Within ML-r²SCAN, PbTlPBr₆ (P-31c) is found to have a non-SOC r2SCAN band gap of 1.94 eV. Pd₇Ge₂In (I4/mmm) was studied in ML-r²SCAN, where its volume-normalised absorption cross-section of a small spherical particle in water over 700–1350 nm equals 5.00 μm²/μm³. Within ML-r²SCAN, BaSiN₂ (Cmce) is found to have a ΣI_IR of 4582 km/mol. C₁₀H₁₅CaYO₉P₂ (P-1) was studied in ML-r2SCAN+rVV10, where its Pugh's ratio B/G equals 2.25. Y2Al9Pd2Rh (P63/mmc) was studied in ML-r²SCAN, where its interband contribution to ε2 at 5 eV equals 8.13. Within ML-r2SCAN+rVV10, BaIr4Sb12 (Im-3) is found to have a dielectric loss factor ε″ at 633 nm wavelength of 18.3. Within ML-r2SCAN+rVV10 shifted to the HSE06 gap, PaPdLiS₃ (Cmcm) is found to have a refractive index n (λ → ∞) of 3.03. Within ML-r²SCAN, RhCo₅Mn₆ (Cmmm) is found to have a spin polarization at EF of 75 %. Within ML-r²SCAN, Rb₂Br₂F₅ (P-1) is found to have a predicted smallest valence-to-conduction band separation at the same k-point of 1.69 eV. magnesium bromide (R-3m) was studied in ML-r2SCAN+U+rVV10, where its sound velocity vT (shear mode) equals 1.80 km/s. V₄Ti₂N₃I₄H₂ (C2/m) was studied in ML-r2SCAN+D4, where its largest atom-resolved magnetic moment equals 1.93 Bohr magnetons. MoAlLaO₆ (P-31c) was studied in ML-r²SCAN, where its ionic contribution to the dielectric constant equals 32.1.